Properties predicted by machine learning for materials that may not exist

ML-HSE06 hybrid DFT gives Tl2NpPuS4 (P2/m, #10) an estimated band gap of 1.70 eV.

ML-G0W0 with spin-orbit coupling predicts that KCuMoAsO7 (I-4, #82) has an estimated band gap of 3.67 eV.

ML-HSE06 hybrid DFT predicts that BiIn3S4 (Cc, #9) has an estimated band gap of 1.17 eV.

ML-HSE06 hybrid DFT predicts that Bi3SBr7 (P3m1) has an estimated band gap of 2.92 eV.

ML-HSE06 hybrid DFT gives Ac2SnTe (P4/mmm, #123) an estimated band gap of 0.00 eV.

ML-HSE06 hybrid DFT gives Pd5In (P2_1/m, #11) an estimated band gap of 0.00 eV.

ML-HSE06 hybrid DFT predicts that TbAuGa (P63mc) (remark: 4f levels left out) has an estimated band gap of 0.00 eV.

ML-DD-r²SCANH with spin-orbit coupling gives BiAl(LaO3)2 (C2, #5) an estimated band gap of 4.05 eV.

ML-G0W0 with spin-orbit coupling predicts that NaTi4CN5O3 (R3m, #160) has an estimated band gap of 2.40 eV.

ML-HSE06 hybrid DFT gives Cs4CuMo3Cl4F13 (C2/c, #15) an estimated band gap of 1.93 eV.

ML-HSE06 hybrid DFT gives ordered KLiTe0.875Se0.125 (P-1, #2) an estimated band gap of 3.16 eV.

ML-HSE06 hybrid DFT predicts that BaAu2P4 (Fddd) has an estimated band gap of 0.57 eV.

ML-HSE06 hybrid DFT predicts that Bi2SnSe4 (Cmcm, #63) has an estimated band gap of 0.69 eV.

ML-HSE06 hybrid DFT gives Sr2LuNbO6 (Fm-3m) an estimated band gap of 4.48 eV.

ML-HSE06 hybrid DFT predicts that C15H15NO6S (P-1, #2) has an estimated band gap of 3.55 eV.

ML-HSE06 hybrid DFT gives Ba5Al2Si7 (C2/m, #12) an estimated band gap of 0.00 eV.

an ML model of an optimally tuned hybrid with spin-orbit coupling gives LiIn2SbTe2 (I-4m2, #119) an estimated band gap of 1.12 eV.

ML-DD-r²SCANH with spin-orbit coupling predicts that RbGaO3 (P-1, #2) has an estimated band gap of 7.27 eV.

ML-HSE06 hybrid DFT predicts that Mg2Nb2Sn2Pd6Au (R-3m, #166) has an estimated band gap of 0.00 eV.

ML-HSE06 hybrid DFT gives K3Ti3GaS9 (R3m, #160) an estimated band gap of 1.16 eV.

ML-HSE06 hybrid DFT gives AgTi2(VO4)3 (R-3c, #167) an estimated band gap of 3.16 eV.

ML-HSE06 hybrid DFT gives K2LiScF6 (Fm-3m, #225) an estimated band gap of 9.57 eV.

ML-HSE06 hybrid DFT predicts that Zn4Cd10GeTe16 (I-42m, #121) has an estimated band gap of 1.12 eV.

ML-DD-r²SCANH with spin-orbit coupling gives MgHgS2 (P-3) an estimated band gap of 2.84 eV.

ML-HSE06 hybrid DFT predicts that NaHg2TlSe4 (I-4, #82) has an estimated band gap of 0.49 eV.

ML-HSE06 hybrid DFT gives Mg8As3PN12 (C2, #5) an estimated band gap of 3.33 eV.

ML-HSE06 hybrid DFT predicts that ordered As2Te1.5S1.5 (Cm, #8) has an estimated band gap of 0.90 eV.

ML-DD-RSH-CAM predicts that K6Sr2IrO8 (Pc, #7) has an estimated band gap of 3.55 eV.

ML-HSE06 hybrid DFT gives Sr3LaScN4 (C2/c, #15) an estimated band gap of 1.85 eV.

ML-HSE06 hybrid DFT gives C7H5ClBi2O (P2_1/c, #14) an estimated band gap of 2.86 eV.

ML-DD-RSH-CAM with spin-orbit coupling predicts that Si4Sn2Pb5O17 (Amm2, #38) has an estimated band gap of 4.90 eV.

ML-HSE06 hybrid DFT predicts that MnPo (P4_2/m, #84) has an estimated band gap of 1.94 eV.